Estimated by a model fitted to DFT

Task: estimate the surrogate r2SCAN+rVV10 result for a film of cubic V₃Si (111) on hexagonal ZnO (0001)A (remark: this method failed a lab check: work of separation).
Answer: work of separation 3.96 J/m²

Task: estimate the surrogate r2SCAN+rVV10 result for a film of hexagonal Zr₅Al₃C (0001) on trigonal Sb₂Te (0001).
Answer: work of separation 1.86 J/m²